ML-r2SCAN+rVV10 predicts that the orthorhombic Sr2Sn(101)/cubic GaAs(100) interface (remark: this method failed a lab check) has a work of separation of 1.46 J/m^2. ML-r2SCAN+rVV10 gives the cubic RuSi(110)/hexagonal BN(0001) interface, fit 2 (remark: this method failed a lab check) a work of separation of 0.35 J/m^2. ML-r2SCAN+rVV10 gives the orthorhombic NiSb2(110)/W(110) [Im-3m] interface (remark: this method failed a lab check) a work of separation of 3.02 J/m^2. ML-r2SCAN+rVV10 gives Pm-3m Ba3SnO(110) on I-42d AgInTe2(110), fit 3 (remark: this method failed a lab check) a work of separation of 1.15 J/m^2.